Properties predicted by machine learning for real and hypothetical materials (not simulated directly)

crystal	symmetry	system	functional	remark	result
monoclinic Ga2O3 (100) covered by tetragonal YB4 (100)	-	-	ML-r²SCAN+rVV10 with HSE06 band edges	this method failed a lab check	φ_Bn 0.1 eV
CuPbSF	P4/nmm, #129	(101) surface plane, from the bulk band edges	ML-hybrid DFT (HSE06)	-	ionization potential 4.7 eV
PtPd2Ir3Ti3Mg3	F-43m, #216	-	ML-DFT (r2SCAN)	-	shear modulus 53 GPa
CrCu3Sb3Pd2N2	I4/mmm, #139	chromium–palladium anti-site defect pair, charge: 0	ML-r²SCAN+rVV10	-	formation energy of a pair of neighbouring anti-site defects 2.0 eV
LaCdGaTiO6	Pc	-	ML-r²SCANh	-	high-frequency dielectric constant 4.9
AlAg3BRhO6	Pnma	-	ML-DFT (r2SCAN)	-	B_0 172 GPa
CdPbBaS4	P2_1/m, #11	(20-1) surface plane, from the bulk band edges	ML-hybrid DFT (HSE06)	-	ionization potential 5.5 eV
Cr2Bi2Ba3As2O5	I4/mmm, #139	-	ML-DFT-PBEsol	-	room-temperature resistivity 56 μΩ cm
Ni2V2O7 (nickel(II) pyrovanadate)	C2/c, #15	-	ML-HSE06, on the structure from r²SCAN+U	-	high-frequency dielectric constant 4.2
SnTi3Lu2Na2O12	P-1, #2	-	ML-r²SCAN and HSE06	-	low-frequency dielectric constant 30
AlGaAs (Al content 75%)/InAlP (In content 75%) interface on a (001) GaAs substrate	-	-	ML-HSE06 with spin–orbit coupling	this method failed a lab check	conduction band offset of In0.75Al0.25P with respect to Al0.75Ga0.25As -0.1 eV
C8H22Br4N2Pb	P21/c	-	ML-r²SCAN+rVV10	-	electron effective mass 0.5 mₑ
Al2Ge3O9	P-1, #2	(001) surface plane	ML-DFT (r2SCAN)	-	surface energy per unit area 1.3 J m-2
Ca3AgIn12	P4/mmm	neutral In vacancy, In-rich	ML-DFT (r2SCAN)	-	formation energy 0.3 eV
InGaSb2 covered by a-Mg0.7Hf0.3O1.3	-	-	ML-r²SCAN with hybrid band edges	a learned potential made the glass; this method failed a lab check	electron barrier height 2.8 eV
MoSn6Ta2Se5S7	P3m1, #156	-	ML-r²SCAN+rVV10	-	B_0 34 GPa